Estimates from a network trained on simulations for possibly hypothetical materials (not first-principles results)

Crystal & Space group & Functional & Electron effective mass [m₀] \\
\hline
Ba$_{3}$O$_{30}$Ta$_{2}$Ti$_{4}$Zn$_{5}$ & P1, triclinic & ML-r2SCAN meta-GGA & 8.5 \\
CoSb2O4 & P42/m & ML-r2SCAN+U & 1.15 \\
Br$_{2}$F$_{2}$SnTl$_{2}$ & C2/m, monoclinic & ML-r2SCAN+rVV10 & 0.47 \\
KBeInF4 & P21/m & ML-r2SCAN+rVV10 & 0.85 \\
C$_{7}$GeMg$_{8}$O$_{24}$ & P1, triclinic & ML-r2SCAN meta-GGA & 2.52 \\
Ra2Mg15Ni2WO22 & C2 & ML-r2SCAN+U & 11.2 \\
C$_{9}$H$_{18}$O$_{5}$ & P2$_{1}$, monoclinic & ML-r2SCAN meta-GGA & 4.8 \\
Cl$_{10}$Cs$_{4}$OW$_{2}$ & I4/mmm, tetragonal & ML-r2SCAN+rVV10 & 13.1 \\
FeKO$_{5}$Rb$_{5}$Zn & Cm, monoclinic & ML-r2SCAN+U & 0.50 \\
C$_{6}$Ce$_{15}$Cl$_{30}$GeIn & P1, triclinic & ML-r2SCAN meta-GGA & 39 \\
Ca3Mo4W2O21 & P21 & ML-r2SCAN meta-GGA & 12.2 \\
ordered CsLi$_{2}$Sb$_{0.5}$P$_{0.5}$ & Pmm2, orthorhombic & ML-r2SCAN+rVV10 & 0.37 \\
SrGeTe2 & Pc & ML-r2SCAN+rVV10 & 0.38 \\
FGe$_{4}$Li$_{5}$Nd$_{4}$O$_{16}$ & I4, tetragonal & ML-r2SCAN meta-GGA & 0.54 \\
Li$_{3}$Mg$_{2}$O$_{6}$Ru & P1, triclinic & ML-r2SCAN meta-GGA & 7.2 \\
P2H7C11N2F7 & P-1 & ML-r2SCAN+rVV10 & 5.5 \\